# Predictions of a model fitted to DFT

With ML-r²SCAN+rVV10, we obtain for cubic Si(100) covered by monoclinic SrNb₂O₆(101) (remark: this method failed a lab check) a work of separation of 1.29 J/m².

Calculations on P-3m1 CaCd2P2(0001) on Fm-3m Rb2PtCl6(111) with ML-r²SCAN+rVV10 with HSE06 band edges yield a valence offset (film less substrate) of 2.36 eV.

With ML-r²SCAN+rVV10, we obtain for a (102)-oriented NbO₂ surface [P2₁/c] an ionization energy of 4.36 eV.

Calculations on Ru(0001) on top of molybdite-type MoO₃(100) with ML-r²SCAN+rVV10 with HSE06 band edges yield an electron barrier of 0.40 eV.

With ML-HSE, we obtain for Rb₂MnICl₃ [Amm2] an estimated band gap of 4.75 eV.

With ML-r²SCAN, we obtain for Na4LaPr3Te8 [P21] a bulk modulus of 30.2 GPa.

With ML-r²SCAN, we obtain for the (0001) surface of RuAs [P63/mmc] a work function of 5.00 eV.

Calculations on Ba₃La₃Ca [P6₃/m] with ML-r²SCAN yield a plasma frequency of 1.33 eV.

With ML-r²SCAN+rVV10, we obtain for H₁₄C₁₅S₂O₂ [Pnnm] an estimated band gap of 2.67 eV.

Calculations on Er₂Cu(MoO₄)₂(TeO₃)₂ [P1̄] with ML-HSE yield an electronic permittivity of 4.11.

With ML-r²SCAN, we obtain for a (010)-oriented Ag₂In₂SiO₆ surface [Cc] (from the bulk band edges) an ionization energy of 6.13 eV.

With ML-r²SCAN+rVV10 with HSE06 band edges, we obtain for a missing As atom in RbAl₃As₂S₂ [P4̄m2] (in the growth that favours it most) (remark: further charges may be stable) a formation energy with Fermi level in mid gap of 2.49 eV.

Calculations on In0.3125Ga0.6875As/In0.125Al0.375Ga0.5As0.4375P0.5625 on In0.125Al0.0625Ga0.8125As(001) with ML-HSE06 + SOC (remark: this method failed a lab check) yield an electron barrier from the first layer into the second of 0.53 eV.

With ML-HSE, we obtain for KMgNbV2O9 [C2221] an estimated band gap of 4.39 eV.

With ML-r²SCAN+rVV10, we obtain for C₅H₈N₄O₂ [Pca2₁] an energy of formation of -0.25 eV/atom.

With ML-r²SCAN, we obtain for Li₃Ru₄Co₅Sb₄ [P4̄3m] a bulk modulus of 147 GPa.

With ML-r²SCAN, we obtain for Hf26Ti3Al7CN33 [R3m] a shear modulus of 168 GPa.

Calculations on Ba8AgPt2Au [P4mm] with ML-r²SCAN (remark: without LO-TO splitting) yield a top optical phonon of 111 cm-1.

With ML-HSE06+D3, we obtain for Sn2As2Br6 [R-3] an energy of formation of -0.50 eV/atom.

Calculations on the Mo₃Ge/Si(111) contact with ML-r²SCAN with HSE06 band edges (remark: this method failed a lab check) yield an electron barrier of 0.48 eV.

With ML-r²SCAN with HSE06 band edges, we obtain for N on O's site in Y2Mo4O15 [P21/c] (remark: further charges may be stable) a transition level above valence band (0/-1) of 2.43 eV.

With ML-r²SCAN with HSE06 band edges, we obtain for the Pd₅B₂/α-Ga₂O₃(0001) contact (remark: this method failed a lab check) an electron barrier of 1.10 eV.

Calculations on Y2MnGa3 [P63/mmc] with ML-r²SCAN yield a plasma frequency of 2.56 eV.

Calculations on Ag₂PuBr₆ [C2/m] with ML-HSE yield an estimated band gap of 1.26 eV.

With ML-HSE, we obtain for NaLiCrF₇ [R32] an estimated band gap of 2.71 eV.

With ML-RPBE, we obtain for the (211) surface of Pr3GeN [Pm-3m] an adsorption energy of H by RPBE of -0.75 eV.

Calculations on the (0001) surface of Na3LaSb2 [P-3m1] with ML-r²SCAN yield an ionization energy of 2.76 eV.

Calculations on Hf2TaNbCo4 [Cmcm] with ML-r²SCAN yield a shear modulus of 77 GPa.

With ML-r²SCAN, we obtain for La₂Ge₆Zr [P6/mmm] an estimated band gap of 0.00 eV.

Calculations on a (0001)-oriented Hf₆WN₁₀ surface [P6₃/mmc] (from the bulk band edges) with ML-r²SCAN yield an ionization energy of 5.82 eV.

Calculations on LiNbO3-type TiNiO₃ with ML-HSE yield an electronic permittivity of 5.36.

With ML-r²SCAN, we obtain for HfRuP [P6̄2m] a phonon-limited resistivity at 300 K of 149 μΩ cm.